All values below are estimates from a machine-learned model of what the named method would give, not calculations or measurements. Some random noise has been added.

Density functional theory with ML-HSE06 puts the neutral-pair binding energy for the nearest-neighbour configuration of an extra Co atom between lattice sites and interstitial Na in silicon at about 1.3 eV.
Next is Te at a site normally held by Si immediately neighbouring substitutional Bi in Si, where ML-HSE06 puts the neutral binding energy (referenced to the two isolated neutral defects, positive if pairing is favoured) at about 0.4 eV.
ML-HSE06 | the Cr-on-Si substitution with In substituting for Ge as its nearest neighbour in SiGe, ordered as zinc blende (the real alloy is random) | neutral-pair binding energy (positive when the pair is more stable than its separate neutral parts) | 0.11 eV
The pair binding energy that ML-HSE06 assigns to the first-neighbour pair formed by the Cd-on-Ge substitution and one Cd atom in place of a host Ge atom in Ge (Fd-3m) (remark: all defects neutral) is 1.2 eV.
If you need the pair binding energy for an extra Nb atom between lattice sites with an extra Ta atom between lattice sites as its nearest neighbour in SiGe, ordered as zinc blende (the real alloy is random) (remark: all defects neutral), ML-HSE06 gives about 0.8 eV.
Evaluating the binding energy for an extra Pt atom between lattice sites and the Li_i defect side by side in silicon (remark: all defects neutral) with ML-HSE06 gives 1.16 eV.
Method: ML-HSE06; property: neutral-state binding energy; structure: an extra Ni atom between lattice sites paired with the O_Ge substitutional defect at nearest-neighbour distance in Ge; value: 1.9 eV.
The table lists the ML-HSE06 defect-defect binding energy for a pair of adjacent defects in SiGe (F-43m) comprising interstitial Sc and an extra Cr atom between lattice sites (remark: all defects neutral) as about 1.1 eV.
For a single Sb atom replacing Ge and an interstitial N atom side by side in germanium, ML-HSE06 gives the complex binding energy (sum of the two neutral formation energies minus that of the neutral pair) as about 1.2 eV.
In the ML-HSE06 description of the nearest-neighbour pair of substitutional Al on the Si site and the N-on-Ge substitution in SiGe, ordered as zinc blende (the real alloy is random) (remark: all defects neutral), the binding energy is 1.7 eV.
Next is an extra Zn atom between lattice sites directly beside the Ba-on-Si substitution in SiGe, where ML-HSE06 puts the binding energy (energy released when two neutral defects form a neutral pair) at 2.58 eV.
Result for a defect pair in SiGe with Al substituting for Ge next to Cr occupying one Ge site, ML-HSE06 level, association energy (energy released on pairing, with all species neutral): about 0.6 eV.
The ML-HSE06 functional places the cluster binding energy (isolated neutral vacancy and dopants minus the neutral cluster) for the dopant-decorated vacancy BiC3V in silicon at 4.0 eV.
We report the ML-HSE06 neutral-pair binding energy for substitutional Be on the Ge site paired with one Co atom in an interstitial position at nearest-neighbour distance in SiGe (F-43m) as about 2.0 eV.
At the ML-HSE06 level, the incremental binding energy (separate cluster and interstitial minus the combined complex, all neutral) for a complex of one vacancy and four In on adjoining lattice sites in Ge (Fd-3m) with an extra Ta atom between lattice sites attached is about 1.86 eV.
Here the pair binding energy (energy of the isolated neutral defects minus that of the neutral pair) for the 1NN complex of Zn substituting for Ge with a single La atom replacing Ge in Ge is given by ML-HSE06 as 1.5 eV.
Within the ML-HSE06 approximation, the interstitial trapping energy (energy before capture minus energy after, neutral charge states throughout) for a vacancy whose nearest neighbours include two Sb in Ge (Fd-3m) with the Fe interstitial attached takes the value 3.2 eV.
Applied to Na occupying one Ge site next to the H interstitial in SiGe, ordered as zinc blende (the real alloy is random), ML-HSE06 gives the binding energy (neutral pair relative to its separate neutral parts, positive if bound) as about 2.42 eV.
